These calculated values have been blurred a little, so none is exact

{"formula": "cubic Y2O3", "case": "hafnium on the yttrium site complexed with aluminum on the yttrium site", "xc": "approximate HSE06 hybrid DFT", "binding energy (positive if they attract) (between neutral defects) [eV]": 0.58}
{"formula": "Si", "case": "substitutional carbon impurity complexed with a substitutional carbon impurity", "xc": "approximate HSE06 hybrid DFT", "transition level below conduction band (0/-1) [eV]": 0.23}